Predictions of a model fitted to DFT for possibly hypothetical materials

[an ML model of a learned potential] non-crystalline Ge–As–Se (10 at.% Ge, 11 at.% As and 79 at.% Se): density = 4.07 g/cm3
[an ML model of a learned potential] amorphous Sr69Te31 oxynitride with 40% N: density = 4.35 g/cm3
[an ML model of a learned potential] non-crystalline Ge–Sb–Te–Se (21 at.% Ge, 25 at.% Sb, 20 at.% Te and 34 at.% Se): density = 5.22 g/cm3
[an ML model of a learned potential] non-crystalline SiLaScOx (Si:La:Sc = 75:16:9): density = 2.99 g/cm3